# Estimates from a network trained on simulations for known or invented materials

ML-r²SCAN with HSE06 band edges run on SiGe(110)–Ta5Si3 interface (remark: this method failed a lab check) finished: electron barrier = 0.64 eV
ML-r²SCAN with HSE06 band edges run on CdSe(000-1)–YRh interface (remark: this method failed a lab check) finished: electron barrier = -0.15 eV
ML-r²SCAN with HSE06 band edges run on AlN(0001)–Ni2Ge interface (remark: this method failed a lab check) finished: electron barrier = 2.49 eV
ML-r²SCAN with HSE06 band edges run on Y3Au2 on AlP(001) (remark: this method failed a lab check) finished: electron barrier = 0.25 eV
ML-r²SCAN with HSE06 band edges run on Hf5Si3 on Si(001), with segregated Zn (remark: this method failed a lab check) finished: electron barrier = 0.33 eV
ML-r²SCAN with HSE06 band edges run on O-terminated diamond(110)–LaPb3 interface (remark: this method failed a lab check) finished: electron barrier = 3.97 eV
ML-r²SCAN with HSE06 band edges run on AlN(10-10)–NbAu2 interface (remark: this method failed a lab check) finished: electron barrier = 2.61 eV
ML-r²SCAN with HSE06 band edges run on diamond(110)–Zr3Ga2 interface (remark: this method failed a lab check) finished: electron barrier = 4.28 eV
ML-r²SCAN with HSE06 band edges run on 4H-SiC(0001)–Fe3Pt interface (remark: this method failed a lab check) finished: electron barrier = 1.53 eV
ML-r²SCAN with HSE06 band edges run on ZnO(0001)–TiAl3 interface (remark: this method failed a lab check) finished: electron barrier = -0.78 eV
ML-r²SCAN with HSE06 band edges run on CdSe(10-10)–Pt5Ga3 interface (remark: this method failed a lab check) finished: electron barrier = 0.07 eV
ML-r²SCAN with HSE06 band edges run on CdS(0001)–TiCu2Al interface (remark: this method failed a lab check) finished: electron barrier = -0.18 eV
ML-r²SCAN with HSE06 band edges run on GaAs(100)–HfOs interface (remark: this method failed a lab check) finished: electron barrier = 0.50 eV
ML-r²SCAN with HSE06 band edges run on AlGaAs2(001)–V2AlC interface (remark: this method failed a lab check) finished: electron barrier = 0.78 eV
ML-r²SCAN with HSE06 band edges run on InP(100)–YCu5 interface (remark: this method failed a lab check) finished: electron barrier = 0.10 eV
ML-r²SCAN with HSE06 band edges run on Si(110)–ZrIr3 interface, with Al segregated at the interface (remark: this method failed a lab check) finished: electron barrier = 0.59 eV
ML-r²SCAN with HSE06 band edges run on BAs(110)–TaV2 interface (remark: this method failed a lab check) finished: electron barrier = 1.20 eV
ML-r²SCAN with HSE06 band edges run on BP(110)–CuAl2 interface (remark: this method failed a lab check) finished: electron barrier = 1.45 eV
ML-r²SCAN with HSE06 band edges run on ZnSe(001)–VPd3 interface (remark: this method failed a lab check) finished: electron barrier = 1.27 eV
ML-r²SCAN with HSE06 band edges run on Rh3Se8 on InGaP2(001) (remark: this method failed a lab check) finished: electron barrier = 0.93 eV
ML-r²SCAN with HSE06 band edges run on CdZnTe2(001)–ZrIr2 interface (remark: this method failed a lab check) finished: electron barrier = 0.77 eV
ML-r²SCAN with HSE06 band edges run on AlN(0001)–TiPdGe interface (remark: this method failed a lab check) finished: electron barrier = 2.82 eV
ML-r²SCAN with HSE06 band edges run on diamond(100)–MgAg interface (remark: this method failed a lab check) finished: electron barrier = 4.53 eV
ML-r²SCAN with HSE06 band edges run on Si(100)–ScAg4 interface, with Y segregated at the interface (remark: this method failed a lab check) finished: electron barrier = 0.16 eV